Machine-learning estimates, not calculations

{"formula": "germanium", "case": "fluorine interstitial next to a Ge_i interstitial", "xc": "ML-HSE06", "charge-conserving binding energy for F_i(-1) + Ge_i(0) → F_i–Ge_i(-1) [eV]": 0.52}
{"formula": "wurtzite AlN", "case": "single Y atom replacing Al and Mn occupying one Al site side by side", "xc": "ML-predicted HSE06", "complex binding energy for total charge 0 [eV]": 0.21}
{"formula": "β-Ga2O3", "sg": "C2/m", "case": "P_O-S_O complex", "xc": "ML-HSE06", "remark": "shallow levels aren't counted", "+3/+1 thermodynamic level (from VBM) [eV]": 1.67}
{"formula": "4H-SiC", "sg": "P6₃mc", "case": "defect pair of Na in an interstitial position and substitutional vanadium on the Si site", "xc": "estimated HSE06", "binding energy (positive if they attract) (between neutral defects) [eV]": 2.1}
{"formula": "α-Al2O3", "sg": "R-3c", "case": "one Al atom in an interstitial position directly beside an extra Ni atom between lattice sites", "xc": "estimated HSE06", "remark": "shallow levels aren't counted", "position of the +5/+4 level above the VBM [eV]": 1.96}
{"formula": "B4 ZnO", "case": "nearest-neighbor pair of substitutional tin on the zinc sublattice and phosphorus replacing a zinc atom", "xc": "ML-estimated HSE06", "energy lowering upon pairing, P_Zn(+1) + Sn_Zn(+2) → P_Zn–Sn_Zn(+3) [eV]": -0.42}
{"formula": "Hf0.5Zr0.5O2 in hafnia's polar orthorhombic form, with Hf and Zr in alternate (001) planes", "case": "Ti on the Zr sublattice next to substitutional B on the Hf site", "xc": "ML-predicted HSE06", "remark": "shallow levels aren't counted", "-2/-3 level, VBM-referenced [eV]": 5.12}
{"formula": "monoclinic HfO2", "case": "Ag on Hf's site next to Ti on Hf's site", "xc": "surrogate HSE06", "remark": "shallow levels aren't counted", "transition level above valence band (-3/-4) [eV]": 4.57}
{"formula": "tetragonal GeO2", "case": "Li_i-Li_i pair", "xc": "estimated HSE06", "binding energy, neutral complex from neutral partners [eV]": -0.09}
{"formula": "cubic diamond (C)", "case": "nearest-neighbour configuration of a vacant C site and N at an interstitial site", "xc": "ML-HSE06", "complex binding energy for total charge -1 [eV]": 6.15}
{"formula": "hexagonal BN", "case": "boron substituting for nitrogen paired with sodium in place of one boron atom", "xc": "ML-estimated HSE06", "remark": "shallow levels aren't counted", "transition level for +1/0 relative to the VBM [eV]": 1.8}
{"formula": "SiGe", "case": "C on interstitial sites in the -2 charge state, ordered zinc-blende", "xc": "estimated r2SCAN", "migration energy [eV]": 0.83}